PtCu₂Au in P2/m, (001)-oriented surface by ML-DFT-r2SCAN → workfunction 5.1 eV
Sr₂NiP in R3m by ML-r2SCAN+rVV10 (remark: without LO-TO splitting) → highest optical phonon frequency at Γ 303 cm-1
amorphous Hf77Si16Al7 oxynitride with 42% N by ML-r2SCAN+rVV10 (remark: a learned potential made the glass) → volumetric mass density 8.6 g cm⁻³
ZrMo2O8 in P-3m1 by ML-r2SCAN+rVV10, averaged at 300 K → direction-averaged hole mass 4 m_0
Fm-3m Rb₂TeCl₆(111) with a P6₃/mmc Ti₂AlC(0001) overlayer, lattice match 2 by ML-r2SCAN+rVV10 (remark: this method failed a lab check) → interfacial work of separation 2.3 J/m^2
Cr₁₆NiIr₇ in Pbca by ML-DFT-r2SCAN → predicted bandgap 0.0 eV
Sr₄Cu₃O₇ in I-43m by ML-r2SCAN+U → compression modulus 111 GPa
Si₀.₈₂Al₀.₁₁La₀.₀₇O₁.₀₅₇N₀.₅₆₉ glass by ML-DFT-r2SCAN (remark: a learned potential made the glass) → formation energy -2.3 eV/atom
P-43m Cu₃TaTe₄(100) with a P4₂/nmc HfO₂(001) overlayer by ML-r2SCAN+rVV10 (remark: this method failed a lab check) → interfacial work of separation 0.5 J/m^2
PbSnO₃/YInO₃, strained to Ba₀.₅Sr₀.₅TiO₃ (001) by an ML model of a dielectric-dependent hybrid + spin-orbit coupling (remark: this method failed a lab check) → valence band lineup (PbSnO₃ measured from YInO₃) 0.4 eV
CsCrP₂SeS₆ in C2 by ML-r2SCAN+rVV10 (remark: without LO-TO splitting) → highest optical phonon frequency at Γ 605 cm-1
MgFeSbO₆ in P4₂nm by ML-r2SCAN+U and HSE06 → total (electronic + ionic) dielectric constant 16